Rough figures, taken from calculations and perturbed at random

Q: What does approximate HSE06 give for yttrium on the lanthanum site next to interstitial hydrogen in A-type La2O3?
A: The pair binding energy (Y_La(0) + H_i(+1) → Y_La–H_i(+1)) is 0.37 eV.

Q: What does approximate HSE06 give for the Al_Hf-F_O pair in HfZrO4 (space group Pc) (an ordered alloy)?
A: The defect-pair binding energy for Al_Hf(0) + F_O(+1) → Al_Hf–F_O(+1) is -0.01 eV.

Q: What does approximate HSE06 give for the nearest-neighbour pair of Na at a site normally held by Zn and Ga occupying one Zn site in wurtzite ZnO (remark: a level of Na_Zn may be missing)?
A: The pair binding energy at total charge 0 is 0.68 eV.

Q: What does approximate HSE06 give for a complex of B on the C site and Be substituting for Si in 4H-SiC (remark: B_C–Be_Si can rearrange into a lower defect)?
A: The ε(-2/-3) measured down from the conduction band edge is -0.06 eV.